Estimated by a model fitted to DFT

cubic ZrRh3(110) on sillenite-type Bi12SiO20(110) was studied in estimated r2SCAN+rVV10 (remark: this method failed a lab check: work of separation), where its interfacial work of separation equals 2.4 J m⁻².
Ca(001)/Sc2Si2O7(110) was studied in estimated r2SCAN+rVV10 (remark: this method failed a lab check: a work of adhesion's change between two substrates), where its interfacial work of separation equals 1 J m⁻².
Within estimated r2SCAN+rVV10, cubic PrH2(110) on rhombohedral NdAlO3(01-12) (remark: this method failed a lab check: work of separation) is found to have an interfacial work of separation of 1.5 J m⁻².
orthorhombic NiGe(011) on wurtzite-stannite Cu2HgSiSe4(010) was studied in estimated r2SCAN+rVV10 (remark: this method failed a lab check: work of separation), where its interfacial work of separation equals 0.8 J m⁻².
I4/mcm Zr2Ni(101) on I-42d AgGaS2(110) was studied in estimated r2SCAN+rVV10 (remark: this method failed a lab check: work of separation), where its interfacial work of separation equals 3.1 J m⁻².
hexagonal Cd(10-11) on cubic ScAl3(100) was studied in estimated r2SCAN+rVV10, where its interfacial work of separation equals 1.7 J m⁻².
Within estimated r2SCAN+rVV10, rhombohedral BaTiF6(11-20) on rhombohedral RbLaSe2(10-14) is found to have an interfacial work of separation of 0.3 J m⁻².
Within estimated r2SCAN+rVV10, orthorhombic Au2O3(110) on rhombohedral Ba2NF(10-14) is found to have an interfacial work of separation of 3.7 J m⁻².